Formula  Symmetry  Method  Electron effective mass m* [m0]
Pb4Zr3PoO12  Pm  ML-r2SCAN  0.57
monoclinic Nb2PaNa3N6  C2/m  ML-r2SCAN  0.98
monoclinic CdPdNa2O4  P2/m  ML-r2SCAN  0.93
Cs2BaTeRhF12  Fdd2  ML-r2SCAN  21.9
rhombohedral UNa2Cs2Se4  R3  ML-r2SCAN+rVV10  11.2
cubic Li8O13S3  Fm-3c  ML-r2SCAN  0.70
trigonal InPbAgCl6  P-31c  ML-r2SCAN+rVV10  0.80
monoclinic Ga4MnMgSe8  C2  ML-r2SCAN+rVV10  0.252
rhombohedral Sr3In2Te6O18  R-3c  ML-r2SCAN  2.8
monoclinic Si12H16N2O4Se2  P21  ML-r2SCAN+rVV10  2.03
rhombohedral FeV3Sb6O24  R3  ML-r2SCAN+U  4.2
orthorhombic ReGaO5  P212121  ML-r2SCAN  6.5
Cs3GaP2  P21/c  ML-r2SCAN+rVV10  0.41
trigonal IrSiSe3  P-31m  ML-r2SCAN  0.51
tetragonal MgY2O4  I4/mmm  ML-r2SCAN  0.53
monoclinic Ag2VTi2PO10  C2/m  ML-r2SCAN  3.7